Estimates for ideal, clean interfaces

{"formula": "Fm-3m CsF(100) on I4/mcm SrS2(001)", "xc": "ML-predicted r2SCAN+rVV10", "work of separation [J/m²]": 0.2}
{"formula": "Pm-3n V3Si (110) covered by Pm-3m ZrRu (110)", "xc": "ML-predicted r2SCAN+rVV10", "work of separation [J/m²]": 4.6}
{"formula": "P63mc PbI2 (0001) covered by Cmcm CaAg (001)", "xc": "ML-predicted r2SCAN+rVV10", "remark": "this method failed a lab check: work of separation", "work of separation [J/m²]": 0.7}
{"formula": "Cmcm ScGe (111) covered by Pm-3m VTc (100)", "xc": "ML-predicted r2SCAN+rVV10", "work of separation [J/m²]": 3.7}
{"formula": "R-3m Ba3Nb2O8 (0001) covered by C2/c GdNbO4 (110)", "xc": "ML-predicted r2SCAN+rVV10", "work of separation [J/m²]": 1}
{"formula": "Fm-3m PbSe(100) on F-43m BeS(100)", "xc": "ML-predicted r2SCAN+rVV10", "work of separation [J/m²]": 0.6}
{"formula": "Fd-3m YNi2(100) on P63/mmc Ti2InN(0001)", "xc": "ML-predicted r2SCAN+rVV10", "work of separation [J/m²]": 3.8}
{"formula": "Fm-3m Ni(111) on Fm-3m PbF2(111)", "xc": "ML-predicted r2SCAN+rVV10", "remark": "this method failed a lab check: work of separation", "work of separation [J/m²]": 1}
{"formula": "Mo (110) coating on Li2O (110) (antifluorite type)", "xc": "ML-predicted r2SCAN+rVV10", "remark": "this method failed a lab check: a work of adhesion's change between two substrates", "work of separation [J/m²]": 1.6}
{"formula": "P-6m2 TaN(10-11) on P-4m2 Ga2AsP(100) [zincblende (110)]", "xc": "ML-predicted r2SCAN+rVV10", "remark": "this method failed a lab check: work of separation", "work of separation [J/m²]": 2.8}
{"formula": "Fm-3m Au (111) covered by Fm-3m Pb (100)", "xc": "ML-predicted r2SCAN+rVV10", "work of separation [J/m²]": 1.6}
{"formula": "Zr (0001) coating on Al-terminated Ti2AlC (0001) (211 MAX type)", "xc": "ML-predicted r2SCAN+rVV10", "remark": "this method has passed no lab check, and failed one on pairs that react", "work of separation [J/m²]": 3.4}
{"formula": "Pm-3m MgAu (110) covered by Cmcm LaRh (010)", "xc": "ML-predicted r2SCAN+rVV10", "work of separation [J/m²]": 1.6}
{"formula": "Ibam Ti6Ge5 (110) covered by Fddd TiGe2 (111)", "xc": "ML-predicted r2SCAN+rVV10", "work of separation [J/m²]": 3.2}
{"formula": "P63/mcm Ti5Si3 (10-10) covered by P-3m1 Zr5Te6 (11-20)", "xc": "ML-predicted r2SCAN+rVV10", "work of separation [J/m²]": 2.7}
{"formula": "Pm-3m TmTl (111) covered by Fm-3m Yb (111)", "xc": "ML-predicted r2SCAN+rVV10", "work of separation [J/m²]": 1.8}
{"formula": "Fm-3m Pd (100) covered by P63/mmc Pt2Si3 (0001)", "xc": "ML-predicted r2SCAN+rVV10", "work of separation [J/m²]": 4.3}
{"formula": "Fdd2 Ba3P4(010) on P-3m1 La2O2S(01-11)", "xc": "ML-predicted r2SCAN+rVV10", "work of separation [J/m²]": 0.6}
{"formula": "P-6m2 ZrTe (10-10) covered by Pm-3m ZrRh3 (110)", "xc": "ML-predicted r2SCAN+rVV10", "work of separation [J/m²]": 2.6}
{"formula": "Fm-3m PaN(100) on F-43m LiZnN(110)", "xc": "ML-predicted r2SCAN+rVV10", "remark": "this method failed a lab check: work of separation", "work of separation [J/m²]": 2.5}
{"formula": "I41/a CaZnF4 (112) covered by P-3m1 Ho2O2Se (0001)", "xc": "ML-predicted r2SCAN+rVV10", "work of separation [J/m²]": 1.4}
{"formula": "P4/mmm Sr2Nb5O9 (001) covered by P6/mmm YGa2 (11-20)", "xc": "ML-predicted r2SCAN+rVV10", "work of separation [J/m²]": 1.5}
{"formula": "P42/nmc HfO2 (101) covered by R3m InSe (0001)", "xc": "ML-predicted r2SCAN+rVV10", "work of separation [J/m²]": 0.3}
{"formula": "Fm-3m Rh(100) on P6/mmm YB2(10-11)", "xc": "ML-predicted r2SCAN+rVV10", "work of separation [J/m²]": 4.3}